Approximate values: calculated results with some random noise added.

The approximate HSE06 value of the E_c − ε(+2/+1) for a lanthanum substitutional on hafnium paired with a missing oxygen atom (La_Hf–v_O) in o-HfO2 (Pca2_1) is 5.5 eV.
For the energy of segregation to the interface from within Si0.5Ge0.5 of H as an interstitial at the interface of Si0.5Ge0.5 on Si(110) (1.19×10¹⁴ per cm²) (remark: the alloy is an ordered stand-in), approximate r²SCAN yields -0.02 eV.
For a system consisting of antimony interstitial migration in hexagonal BN (q=+1, unpaired electrons: 2), the approximate r²SCAN migration energy barrier E_m parallel to the (0 0 1) plane is 0.02 eV.
Our approximate HSE06 estimate of the complex binding energy (neutral pair from neutral constituents, > 0 is attractive) for a scandium substitutional on hafnium paired with a tin substitutional on hafnium (Sc_Hf–Sn_Hf) in monoclinic HfO2 (P2_1/c) is 0.0 eV.
